Properties predicted by machine learning for possibly hypothetical materials:

[ML-DFT (r2SCAN)] NbC in contact with AlGaSb2(001): specific interface energy γ_i = 1.1 J/m2
[ML-DFT (r2SCAN)] ZrSi on ZnO(0001): specific interface energy γ_i = -2.3 J/m2
[ML-DFT (r2SCAN)] YSb in contact with InAs(100): specific interface energy γ_i = 0.0 J/m2
[ML-DFT (r2SCAN)] α-FeSi2 on AlP(001): specific interface energy γ_i = 1.7 J/m2
[ML-DFT (r2SCAN)] YB2 on Si(001): specific interface energy γ_i = 1.0 J/m2
[ML-DFT (r2SCAN)] ScZn12 in contact with ZnTe(001): specific interface energy γ_i = 0.7 J/m2
[ML-DFT (r2SCAN)] Zr2Si in contact with CdS(000-1): specific interface energy γ_i = -0.8 J/m2
[ML-DFT (r2SCAN)] TaMoN in contact with 3C-SiC(100): specific interface energy γ_i = 0.2 J/m2
[ML-DFT (r2SCAN)] MnPt3 in contact with GaN(0001): specific interface energy γ_i = 1.3 J/m2
[ML-DFT (r2SCAN)] Hf2Ni in contact with AlGaSb2(001): specific interface energy γ_i = 0.3 J/m2
[ML-DFT (r2SCAN)] Cd in contact with AlN(000-1): specific interface energy γ_i = 1.7 J/m2
[ML-DFT (r2SCAN)] LaNi3 on GaAs(001): specific interface energy γ_i = -1.2 J/m2
[ML-DFT (r2SCAN)] V5Si3 on β-Ga2O3(010): specific interface energy γ_i = 1.8 J/m2
[ML-DFT (r2SCAN)] IrGe on AlN(000-1): specific interface energy γ_i = 2.0 J/m2
[ML-DFT (r2SCAN)] YRh on InGaP2(001): specific interface energy γ_i = -0.7 J/m2
[ML-DFT (r2SCAN)] Mg2La on c-BN(110): specific interface energy γ_i = 2.7 J/m2
[ML-DFT (r2SCAN)] ScPd in contact with AlP(110): specific interface energy γ_i = 0.2 J/m2
[ML-DFT (r2SCAN)] ScSn2 in contact with Ga2AsP(001): specific interface energy γ_i = 0.0 J/m2
[ML-DFT (r2SCAN)] Sc3Si5 on AlGaAs2(110): specific interface energy γ_i = 0.2 J/m2
[ML-DFT (r2SCAN)] Hf3Si2 in contact with 4H-SiC(000-1): specific interface energy γ_i = 1.8 J/m2
[ML-DFT (r2SCAN)] YGa2 in contact with ZnTe(110): specific interface energy γ_i = 0.2 J/m2
[ML-DFT (r2SCAN)] PdBi2 in contact with InAlAs2(110): specific interface energy γ_i = 0.7 J/m2
[ML-DFT (r2SCAN)] RhSi in contact with GaAs(110): specific interface energy γ_i = 1.3 J/m2
[ML-DFT (r2SCAN)] TiB2 on InAs(001): specific interface energy γ_i = 2.2 J/m2
[ML-DFT (r2SCAN)] PtSn4 in contact with GaN(10-10): specific interface energy γ_i = 1.4 J/m2
[ML-DFT (r2SCAN)] VCoSi in contact with InAlAs2(001): specific interface energy γ_i = 1.7 J/m2
[ML-DFT (r2SCAN)] ZrGa2 in contact with GaAs(100): specific interface energy γ_i = 0.7 J/m2
[ML-DFT (r2SCAN)] K in contact with β-Ga2O3(001): specific interface energy γ_i = -0.8 J/m2
[ML-DFT (r2SCAN)] Nb3Ga on Ge(001): specific interface energy γ_i = 0.5 J/m2
[ML-DFT (r2SCAN)] TiC on H-terminated diamond(111): specific interface energy γ_i = 0.8 J/m2
[ML-DFT (r2SCAN)] NiAs2 in contact with CdTe(001): specific interface energy γ_i = 1.0 J/m2
[ML-DFT (r2SCAN)] Au5Sn in contact with InAlAs2(001): specific interface energy γ_i = 0.3 J/m2